Estimates for ideal, clean interfaces

P63/mmc Ti3Al(0001)/P-3m1 PtSe2(0001) junction by ML-r2SCAN+rVV10 => work per unit area to separate the interface into two free surfaces 2.02 J/m2
I-42m Cu2CdSiTe4(001)/F-43m CdSe(100) junction by ML-r2SCAN+rVV10 => work per unit area to separate the interface into two free surfaces 0.97 J/m2
P-31c Ti3O(0001) on Im-3m Mo(110) by ML-r2SCAN+rVV10 => work per unit area to separate the interface into two free surfaces 5.55 J/m2
Cmce CoGe2(110)/R-3m RbSmO2(0001) junction by ML-r2SCAN+rVV10 (remark: this method failed a lab check: work of separation) => work per unit area to separate the interface into two free surfaces 0.57 J/m2
F-43m TiCoSb(110)/Fd-3m Ge(100) junction by ML-r2SCAN+rVV10 => work per unit area to separate the interface into two free surfaces 2.48 J/m2
Pnma GeS(001)/F-43m InP(110) junction by ML-r2SCAN+rVV10 => work per unit area to separate the interface into two free surfaces 0.45 J/m2
P-3m1 Ag2BaS2(0001)/C2/c BiVO4(010) junction by ML-r2SCAN+rVV10 => work per unit area to separate the interface into two free surfaces 0.63 J/m2
P6222 NbGe2(0001) on Pm-3m Ni3Ge(100) by ML-r2SCAN+rVV10 => work per unit area to separate the interface into two free surfaces 4.81 J/m2
P4/mbm Ta3B2(111) on P63/mmc NiSb(0001) by ML-r2SCAN+rVV10 => work per unit area to separate the interface into two free surfaces 4.27 J/m2
P-43n Ag3PO4(100) on Pnma SrHfO3(010) by ML-r2SCAN+rVV10 => work per unit area to separate the interface into two free surfaces 1.78 J/m2
P-6m2 TaN(10-10)/Immm Li2PdO2(001) junction by ML-r2SCAN+rVV10 (remark: this method failed a lab check: work of separation) => work per unit area to separate the interface into two free surfaces 0.65 J/m2
P63/mmc PtSb(10-10) on Pmmn Cu3Sn(021) by ML-r2SCAN+rVV10 => work per unit area to separate the interface into two free surfaces 1.75 J/m2